Calculated results with some random noise added

With approximate r²SCAN, we obtain for migration of the Al(Zn)–V(Zn) pair in zinc-blende ZnS (singly negative) an E_m (3D) of 1.55 eV.
Calculations on interstitial Zr (Zr(i)) diffusion in bixbyite yttria (doubly positive) with approximate r²SCAN (remark: If the spin changes on the way, to 2 unpaired electrons, the barrier in r2SCAN could be as low as 2.01 eV; If the spin changes on the way, to 2 unpaired electrons, the barrier in HSE06 could be as low as 1.94 eV) yield an E_m (3D) of 2.2 eV.
Calculations on interstitial Be (Be(i)) diffusion in rutile germania (doubly positive) with approximate r²SCAN yield an E_mig along [0 0 1] of 0.79 eV.
Calculations on Zn migration by the interstitial mechanism in GaAs (F-43m) (zinc-blende, charge +2) with approximate r²SCAN yield an E_m (3D) of 0.19 eV.